Machine-learning estimates, not calculations

{"compound": "P63/mmc RhTe(10-11) on Fm-3m Fe3Si(110)", "method": "ML-r2SCAN+rVV10", "ideal work of separation (W_sep) [J m-2]": 2.93}
{"compound": "Pm-3m MgAu(110) on Fd-3m ZnGa2O4(110)", "method": "ML-r2SCAN+rVV10", "remark": "this method failed a lab check: work of separation", "ideal work of separation (W_sep) [J m-2]": 1.56}
{"compound": "strontium oxide (100) (Fm-3m)/HgCdTe2(112) (P-4m2) [zincblende (110)] junction", "method": "ML-r2SCAN+rVV10", "ideal work of separation (W_sep) [J m-2]": 0.38}
{"compound": "LaZn5(10-10) (P6/mmm)/titanium diantimonide (101) (I4/mcm) junction", "method": "ML-r2SCAN+rVV10", "ideal work of separation (W_sep) [J m-2]": 2.1}